Surrogate-model predictions

[ML-estimated r2SCAN+rVV10] L12 ScRh₃(100) grown on cubic LaPt₂(100): W_sep = 3.83 J/m²
[ML-estimated r2SCAN+rVV10] β′-TaRu(101) grown on CrB-type TaB(010): W_sep = 5.47 J/m²
[ML-estimated r2SCAN+rVV10] cubic Ir(111) grown on orthorhombic antiperovskite Sr₃SiO(001) (remark: this method failed a lab check: work of separation): W_sep = 2.32 J/m²
[ML-estimated r2SCAN+rVV10] fcc Rh(111) grown on cubic ScSb(100): W_sep = 2.83 J/m²
[ML-estimated r2SCAN+rVV10] hexagonal V₂AlC(0001) grown on tetragonal SrAu₂O₄(110) (remark: this method failed a lab check: work of separation): W_sep = 5.94 J/m²
[ML-estimated r2SCAN+rVV10] L12 CuAu₃(110) grown on α-Ga(001): W_sep = 2.25 J/m²
[ML-estimated r2SCAN+rVV10] tetragonal Nb₅Te₄(100) grown on cubic Lu₂Ti₂O₇(110) (remark: this method failed a lab check: work of separation): W_sep = 0.89 J/m²
[ML-estimated r2SCAN+rVV10] tetragonal Sr₄P₂O(101) grown on cubic Rb₂S(111): W_sep = 0.42 J/m²
[ML-estimated r2SCAN+rVV10] oP₁₀-CrB₄(100) grown on L12 Ni₃Si(100): W_sep = 5.59 J/m²
[ML-estimated r2SCAN+rVV10] cubic Yb(110) grown on cubic SrO(100) (remark: this method failed a lab check: work of separation): W_sep = 0.94 J/m²
[ML-estimated r2SCAN+rVV10] cubic CsPbBr₃(110) grown on cubic PbS(100): W_sep = 0.22 J/m²
[ML-estimated r2SCAN+rVV10] Tl(0001) on Mo-ended Mo₂B(001) (CuAl2 structure) (remark: this method has passed no lab check, and failed one on pairs that react): W_sep = 2.08 J/m²
[ML-estimated r2SCAN+rVV10] P-3m1 HfTe2(0001) on P42/nmc Nb4O5(100): W_sep = 1.25 J/m²
[ML-estimated r2SCAN+rVV10] 4H-CdBr₂(0001) [4H polytype] grown on cubic ZnSe(111)B: W_sep = 0.3 J/m²
[ML-estimated r2SCAN+rVV10] oP₁₀-CrB₄(101) grown on tetragonal NbPd₃(001): W_sep = 4.63 J/m²
[ML-estimated r2SCAN+rVV10] CsCl-type NdZn(110) grown on orthorhombic Ca₂SiO₄(010) (remark: this method failed a lab check: work of separation): W_sep = 1.25 J/m²
[ML-estimated r2SCAN+rVV10] orthorhombic BaPd(010) grown on sulvanite-type Cu₃VSe₄(110) (remark: this method failed a lab check: work of separation): W_sep = 1.4 J/m²
[ML-estimated r2SCAN+rVV10] β′-NbRu(111) grown on α-Li₃N(112̄0) (remark: this method failed a lab check: work of separation): W_sep = 3.14 J/m²
[ML-estimated r2SCAN+rVV10] cubic ZnAl₂O₄(110) grown on cubic CdS(110): W_sep = 1.08 J/m²
[ML-estimated r2SCAN+rVV10] cubic LiZn(111) grown on hexagonal Pd₂Si(0001): W_sep = 2.28 J/m²
[ML-estimated r2SCAN+rVV10] tetragonal Ba₂Nb₅O₉(001) grown on orthorhombic BaZnOS(010) (remark: this method failed a lab check: work of separation): W_sep = 0.67 J/m²
[ML-estimated r2SCAN+rVV10] marcasite-type NiSb₂(010) grown on hexagonal MoC(112̄0): W_sep = 2.54 J/m²
[ML-estimated r2SCAN+rVV10] cubic TaIr₃(111) grown on cubic Na₂S(111) (remark: this method failed a lab check: work of separation): W_sep = 0.72 J/m²
[ML-estimated r2SCAN+rVV10] P6/mmm VB2(10-11) on Pnma PtGe(101): W_sep = 2.41 J/m²